Estimates for ideal, clean interfaces

GaPO4 (0001) [P3121] covered by VIr3 (111) [Pm-3m] by estimated r2SCAN+rVV10 (remark: this method failed a lab check: work of separation) => work of separation 2.21 J/m2
Cu3NbSe4 (100) [P-43m] covered by Cu2CdGeSe4 (001) [I-42m] by estimated r2SCAN+rVV10 => work of separation 0.73 J/m2
GaAs (110) [F-43m] covered by WC (10-10) [P-6m2] by estimated r2SCAN+rVV10 (remark: this method failed a lab check: work of separation) => work of separation 1.66 J/m2
Sb (0001) [R-3m] covered by SrPd5 (10-10) [P6/mmm] by estimated r2SCAN+rVV10 => work of separation 2.36 J/m2
YbIn (100) [Pm-3m] covered by Cu3Ge (001) [Pmmn] by estimated r2SCAN+rVV10 => work of separation 2.25 J/m2
Fm-3m TiC(100) on I-43m Ca4Al6O13(100) by estimated r2SCAN+rVV10 (remark: this method failed a lab check: work of separation) => work of separation 1.66 J/m2
OsAl2 (001) [I4/mmm] covered by VNi3 (001) [I4/mmm] by estimated r2SCAN+rVV10 (remark: this method failed a lab check: work of separation) => work of separation 3.92 J/m2
R-3c InF3(01-12) on Pmc21 ScAlN2(100) [wurtzite (11-20)] by estimated r2SCAN+rVV10 => work of separation 2.89 J/m2